Neural-network predictions for possibly hypothetical materials:

CsNiCl3-type CsCdBr3, In_Cd | ML-DD-RSH-CAM (remark: further charges may be stable) | (0/-) thermodynamic transition level above the valence band edge: 4.0 eV
U2AlC2 (I4/mmm), (116) surface | ML-r2SCAN | vacuum work function: 2.9 eV
Np2Se2IBr4Cl (Pmc21) | ML-HSE06+D3 | estimated energy band gap: 1.8 eV
RbMg21CuTe3Br38 (P42) | ML-r2SCAN+rVV10 | effective mass of holes: 9 m0